Estimates, from a fitted model

Columns: ML-estimated band gap energy [electron-volts]; ML-estimated atomic volume Ω [Å^3]; ML-estimated coefficient of thermal conductivity [W m⁻¹ K⁻¹]; ML-estimated Debye temperature θ_D [kelvin]
Li2MgGe, 0.9 16.82 3.4 463
Sb2Se2.5S0.5, 1.2 26.6 0.9 181
AsBaO4Rb, 5.4 17.41 1.7 288
PrYSe3, 1.6 26.1 1.2 241
Eu0.9Cd0.1Cu2SnSe4, 1.5 24.6 1.1 203
Sb1.94Ge0.06S3, 1.7 24.5 1.1 212
Cs2KInCl6, 4.8 31.9 0.73 172
Rb3In3Sn8Se12S2, 1.6 29.5 0.49 160
KMnRhO4, 1.1 13.73 3.5 347
Zr0.36Ta1.64N3.03O0.12, 1.6 11.17 6.1 489
PMgTe3F6, 2.8 19.93 1.5 197
KZnSbSe3, 1.7 28.5 0.73 169
GdPtSb, 0.20 23.6 2.8 252
orthorhombic Cs0.9K0.1LiS (Pnma, No. 62), 3.7 26.2 1.0 227
CaHoCuSe3, 2.0 23.1 1.3 234
GaSe0.21Te0.79, 1.5 28.5 4.9 190